These calculated values have been blurred a little, so none is exact

Q: What does approximate HSE06 give for the first-neighbour pair formed by a single C atom replacing O and the Ga-on-Al substitution in α-Al2O3 (remark: C_O–Ga_Al(+4) may not be converged; C_O(+4) may not be converged)?
A: The binding energy (positive if they attract) (C_O(+4) + Ga_Al(0) → C_O–Ga_Al(+4)) is 0.13 eV.

Task: estimate the approximate HSE06 result for a complex of substitutional Cl on the O sublattice and a La_Zr substitution in monoclinic ZrO2.
Answer: defect-pair binding energy for Cl_O(+1) + La_Zr(-1) → Cl_O–La_Zr(0) 0.9 eV

Q: What does approximate r2SCAN give for Ti atom at an interstitial site in the +1 charge state in Ge (diamond-cubic, unpaired electrons: 3)?
A: The migration barrier (in all three dimensions) is 2.07 eV.

Task: estimate the approximate HSE06 result for C on the As site beside substitutional Be on the Al sublattice in zinc-blende AlAs (F-43m) (remark: Be_Al–C_As(0) may not be converged).
Answer: neutral complex dissociation energy -0.09 eV

Task: estimate the approximate HSE06 result for the W_Hf-V_Hf complex in monoclinic HfO2 (remark: W_Hf–v_Hf(+2) can rearrange into a lower defect; the host may rearrange around W_Hf–v_Hf(+2); a lower state of W_Hf–v_Hf(+2) may be missing; W_Hf–v_Hf can rearrange into a lower defect; v_Hf(+1) can rearrange into a lower defect; the host may rearrange around v_Hf(+1); a lower state of v_Hf(+1) may be missing).
Answer: binding energy with the Fermi level at the host's own trapped hole's level -0.9 eV

Task: estimate the approximate HSE06 result for the 1NN complex of Al on the In sublattice with N at a site normally held by O in bixbyite In2O3 (Ia-3).
Answer: transition level above valence band (+2/+1) 2.01 eV

Q: What does approximate HSE06 give for a vacant Zn site and the Ag_Zn substitutional defect side by side in wurtzite ZnO?
A: The binding energy for E_F pinned at the conduction band's bottom is -0.53 eV.

Task: estimate the approximate HSE06 result for a nearest-neighbor pair of Sn in place of one C atom and Ge on the C site in diamond (remark: Ge_C–Sn_C(+1) may not be converged; Ge_C–Sn_C(0) may not be converged).
Answer: (+1/0) level measured from the valence band maximum 1.35 eV

Task: estimate the approximate HSE06 result for Al substituting for Ga next to substitutional N on the O sublattice in β-Ga2O3.
Answer: binding energy evaluated at mid-gap -0.17 eV

Q: What does approximate HSE06 give for the nearest-neighbour configuration of C on the As sublattice and the Ga monovacancy in zinc-blende GaAs (remark: C_As–v_Ga(0) can rearrange into a lower defect; the host may rearrange around C_As–v_Ga(0); C_As–v_Ga can rearrange into a lower defect; v_Ga can rearrange into a lower defect)?
A: The energy gain upon C_As(-1) + v_Ga(0) + h⁺ → C_As–v_Ga(0) is -0.16 eV.

Task: estimate the approximate HSE06 result for a single Ga vacancy immediately neighbouring the Zn-on-Ga substitution in wurtzite GaN (P63mc) (remark: Zn_Ga–v_Ga can rearrange into a lower defect).
Answer: position of the -1/-2 level above the VBM 1.46 eV

Task: estimate the approximate HSE06 result for hafnium replacing an aluminum atom paired with nitrogen on the oxygen site in rhombohedral LaAlO3 (remark: Hf_Al–N_O(+5) is lower with its parts further apart; Hf_Al–N_O(+5) may not be converged; Hf_Al–N_O(+4) has rearranged away from the named sites; Hf_Al–N_O(+4) may not be converged).
Answer: transition level above valence band (+5/+4) -0.03 eV